Formula	Space group	Theory	Volume [Å³/atom]
TiGeMoO$_{6}$	#9	ML-r2SCANh	10.5